{"compound": "In0.125Ga0.875As0.1875Sb0.8125/In0.6875Ga0.3125As0.4375Sb0.5625 heterostructure, (001) orientation, at the in-plane lattice constant of GaSb", "method": "ML-HSE06+SOC", "remark": "this method failed a lab check", "conduction band discontinuity ΔE_c (positive if higher in the second layer) [eV]": -0.28}
{"compound": "Gd3Si5 on Ge(111)", "method": "ML-r2SCAN with HSE06 band edges", "remark": "this method failed a lab check; 4f levels left out", "n-type Schottky barrier height [eV]": 0.29}
{"compound": "Rh(111) deposited on fluorite-structured SrF2(111)", "method": "ML-r2SCAN+rVV10", "remark": "this method failed a lab check", "interface separation energy [J/m2]": 0.58}
{"compound": "(BaO)0.549(SiO2)0.309(B2O3)0.143 glass", "method": "ML-r2SCAN+rVV10", "remark": "a learned potential made the glass", "mass density (ρ) [g/cm^3]": 4.26}
{"compound": "Ba0.5Pb0.5TiO3/KTaO3 heterostructure, (001) orientation, at the in-plane lattice constant of KTa0.25Nb0.75O3", "method": "an ML model of a dielectric-dependent hybrid+SOC", "remark": "this method failed a lab check", "valence band discontinuity ΔE_v (positive if higher in the first layer) [eV]": 0.92}
{"compound": "InCuBr4", "space_group": "P-42c, #112", "method": "ML-r²SCAN", "compression modulus [GPa]": 11.3}
{"compound": "MnRhSrO6", "space_group": "P312, #149", "method": "ML-r²SCAN", "formation energy per atom [eV per atom]": -1.73}
{"compound": "ZrVSi on GaSb(001)", "method": "ML-r2SCAN with HSE06 band edges", "remark": "this method failed a lab check", "n-type Schottky barrier height [eV]": 0.40}
{"compound": "(001) Ag2RbS2 surface", "space_group": "I4/mmm, #139", "method": "ML-r2SCAN+rVV10", "vacuum work function [eV]": 2.34}
{"compound": "RbCeAgS3", "space_group": "P21/m", "method": "ML-r2SCAN+rVV10", "hole mass [m₀]": 2.68}
{"compound": "Ga4Ru2Y3", "space_group": "C2/m, #12", "method": "ML-r²SCAN", "predicted band gap [eV]": 0.00}
{"compound": "SO3", "space_group": "Pnma, #62", "system": "N_O", "method": "ML-DD-RSH-CAM", "remark": "further charges may be stable", "charge-state transition level (0/+1) referenced to the VBM [eV]": 2.96}
{"compound": "C7H6O2S5", "space_group": "P21, #4", "method": "ML-r2SCAN+rVV10", "shear elastic modulus [GPa]": 5.9}
{"compound": "WV3C", "space_group": "Pnma", "system": "(011) surface", "method": "ML-r²SCAN", "surface energy per unit area [J/m2]": 3.13}
{"compound": "LaSn3 on a H-terminated diamond(111) substrate", "method": "ML-r²SCAN", "interface energy E_int [J/m2]": -0.52}
{"compound": "amorphous Ga0.7Al0.3O1.5 on a SiGe substrate", "method": "ML-r2SCAN with hybrid band edges", "remark": "a learned potential made the glass; this method failed a lab check", "conduction band discontinuity ΔE_c (positive if higher in the insulator) [eV]": 0.19}
{"compound": "ErHg", "space_group": "Pm-3m", "method": "ML-r²SCAN", "shear elastic modulus [GPa]": 31.5}
{"compound": "In2ZnTeS3", "space_group": "P2/m, #10", "system": "neutral V_In, In-rich conditions", "method": "ML-r2SCAN+rVV10", "energy of formation [eV]": 3.35}
{"compound": "YK3Si2O7", "space_group": "P63/mcm, #193", "system": "neutral V_O, O-rich conditions", "method": "ML-r²SCAN", "energy of formation [eV]": 6.21}
{"compound": "orthorhombic Au2O3(100)/orthorhombic SrSi6N8(100) stack", "method": "ML-r2SCAN+rVV10 with HSE06 band edges", "valence band discontinuity ΔE_v (positive if higher in the film) [eV]": -0.10}
{"compound": "SnFeZn", "space_group": "P4/nmm, #129", "method": "ML-r²SCAN", "compression modulus [GPa]": 90}
{"compound": "In8V2TaGe2C3", "space_group": "P-3m1, #164", "method": "ML-GGA-PBEsol", "compression modulus [GPa]": 86}
{"compound": "monoclinic HfZrO4(001) [ferroelectric hafnia (100)]/trigonal CaMg2As2(0001) stack", "method": "ML-r2SCAN+rVV10", "remark": "this method failed a lab check", "work of separation per unit area [J/m2]": 1.06}
{"compound": "Re(0001) deposited on rhombohedral oxyfluoride-structured YOF(0001)", "method": "ML-r2SCAN+rVV10 with HSE06 band edges", "n-type Schottky barrier height [eV]": 2.97}
{"compound": "GaBaBAs2O7", "space_group": "R32, #155", "method": "ML-r²SCAN", "remark": "without LO-TO splitting", "ω_max(Γ) [1/cm]": 1153}
{"compound": "Ni9ZrGe2", "space_group": "Cmmm, #65", "method": "ML-r²SCAN", "compression modulus [GPa]": 204}
{"compound": "GaCoMn", "space_group": "P4/mmm, #123", "method": "ML-r²SCAN", "compression modulus [GPa]": 133}
{"compound": "(20-21) Y3ScN2 surface", "space_group": "P63/mmc, #194", "method": "ML-r²SCAN", "surface energy per unit area [J/m2]": 1.16}
{"compound": "(10-12) Rh3DyB2 surface", "space_group": "P6/mmm, #191", "method": "ML-r²SCAN", "vacuum work function [eV]": 4.09}
{"compound": "InAg3S3", "space_group": "P21/c, #14", "method": "ML-r²SCAN", "formation energy per atom [eV per atom]": -0.33}
{"compound": "(100) PbAg4P12 surface", "space_group": "P21/c, #14", "system": "from the bulk band edges", "method": "ML-HSE", "VBM depth below vacuum [eV]": 4.85}
{"compound": "Pt3Sn(111) deposited on olivine-structured BeAl2O4(101)", "method": "ML-r2SCAN+rVV10 with HSE06 band edges", "n-type Schottky barrier height [eV]": 5.13}